crystal  space group  case  functional  remark  result
Zr3O7  C2/m, monoclinic  carriers: both  ML-HSE06 with spin-orbit coupling where it matters, averaged at 300 K, over all directions  -  HSE06 mean hole effective mass m_h* 2.51 m0
SrFe2Si2  F-43m, cubic  -  ML-r2SCAN meta-GGA  -  average linear thermal expansion coefficient at 300 K 11.2 ppm/°C
amorphous Ge-Si-Ti (34 at.% Si and 20 at.% Ti, balance Ge)  -  -  ML-r2SCAN+rVV10  a learned potential made the glass  per-atom formation energy 0.05 eV per atom
TiRu3 (114)  P4/mmm, tetragonal  -  ML-r2SCAN meta-GGA  -  work function φ 4.48 eV
W5Si3(110) [I4/mcm]/KSmS2(10-14) [R-3m] junction  -  -  ML-r2SCAN+rVV10  this method failed a lab check  ideal work of separation (W_sep) 1.35 J/m^2
interface of AlAsSb (37.5% Sb) with Zn0.875Mg0.125S0.375Te0.625, (001) orientation, at the in-plane lattice constant of InP  -  -  ML-HSE06 + SOC  this method failed a lab check  conduction-band offset (second layer minus the first layer) -0.04 eV
Ti16Cu3Bi2Sb5  Pca21, orthorhombic  -  ML-r2SCAN meta-GGA  -  formation enthalpy -0.39 eV per atom
ZrAuIn  F-43m, cubic  temperature: 300  ML-r2SCAN meta-GGA  -  average lattice thermal conductivity κ_L at 300 K without isotope scattering (Boltzmann transport equation, r2SCAN) 13.6 W m⁻¹ K⁻¹
V2Te2O9  P21/c, monoclinic  interstitial H (H_i), in the growth that favours it most  ML-r2SCAN with HSE06 band edges  further charges may be stable  defect formation energy with E_F halfway between the VBM and CBM -0.17 eV
PbTiO3/Ba0.5Pb0.5TiO3 on SrTiO3(001)  -  -  an ML model of a dielectric-dependent hybrid + SOC  this method failed a lab check  valence-band offset (first layer minus the second layer) 0.13 eV
TiTaC  R-3m  (11-23) surface  ML-r2SCAN meta-GGA  -  work function φ 4.20 eV
Ba2ZnO3  Immm, orthorhombic  Cr at the Zn position (Cr_Zn)  ML-HSE06 hybrid DFT  further charges may be stable  transition level ε(+1/0) measured from the VBM 2.27 eV
amorphous Ge23Si16Te55Ga6  -  -  an ML model of a learned potential  -  mass per unit volume 4.78 g/cc
Tl3InF12  Fm-3m, cubic  -  ML-r2SCAN meta-GGA  without LO-TO splitting  highest Γ-point phonon frequency 558 1/cm
Cu6Sb4S9  P1, triclinic  -  ML-r2SCAN meta-GGA  -  m_h* 0.96 m0
B15IrAg16  Im-3m, cubic  -  ML-r2SCAN+rVV10  -  bulk modulus B_0 149 GPa
(Bi,Ag)O_x-inserted amorphous SiO2/HfO2 (inserted cations: 75% Bi, 25% Ag)  -  -  ML-r2SCAN meta-GGA  a learned potential made the glass; this method failed a lab check; the HfO2 is largely crystalline  Vth change -0.837 V
gallium(III) fluoride  Cmcm, orthorhombic  interstitial Cu (Cu_i)  ML-r2SCAN with HSE06 band edges  further charges may be stable  transition level ε(0/-1) measured from the VBM 7.17 eV
Sr4Mg3Ag  P4/mmm, tetragonal  -  ML-HSE06 hybrid DFT  -  predicted band gap 0.00 eV
ZrPd9Al2 (001)  P4/mmm, tetragonal  -  ML-BEEF-vdW, on RPBE's structures  -  adsorption energy ΔE_ads of CO calculated with the BEEF-vdW functional -1.41 eV
GdZr3  Pm-3m, cubic  -  ML-r2SCAN meta-GGA  -  formation enthalpy 0.11 eV per atom
MnAs/Si(110), with segregated B  -  -  ML-r2SCAN meta-GGA  -  interfacial energy per unit area (γ_int) 1.96 J/m^2
Ti3Tc2Sb  P-3m1  -  ML-r2SCAN meta-GGA  -  predicted band gap 0.00 eV
In0.5625Ga0.4375As/GaSb on InP(001)  -  -  ML-HSE06 + SOC  this method failed a lab check  conduction-band offset (second layer minus the first layer) 0.89 eV
Cs3La3Zn3Cd3Te11S  Cmcm, orthorhombic  -  ML-r2SCAN+rVV10  without LO-TO splitting  highest Γ-point phonon frequency 266 1/cm
Fddd BaAu2P4(111) on Amm2 KNbO3(100)  -  -  ML-r2SCAN+rVV10  this method failed a lab check  ideal work of separation (W_sep) 0.79 J/m^2
amorphous Si23.5Al14.4O49.1N13  -  -  ML-HSE06 hybrid DFT  a learned potential made the glass  predicted band gap including tail states 4.77 eV
Ta2Mn2FeRhO12  P-3m1, trigonal  -  ML-r2SCAN+U  -  predicted band gap 1.08 eV
β-Al0.5In0.25Ga1.25O3/β-Al1.25In0.5Ga0.25O3 on β-Al1.25In0.25Ga0.5O3(−201)  -  -  an ML model of a dielectric-dependent hybrid + SOC  this method failed a lab check  valence-band offset (first layer minus the second layer) 0.03 eV
Cu3MoO3  R3m  -  ML-r2SCAN meta-GGA  -  modulus of rigidity 30.6 GPa
amorphous Si-Sc-O (cation ratio Si:Sc = 93:7)  -  -  an ML model of a learned potential  -  mass per unit volume 2.24 g/cc
Cd5I3O14 (02-21)  R-3m, rhombohedral  -  ML-r2SCAN meta-GGA  -  specific surface energy 0.47 J/m^2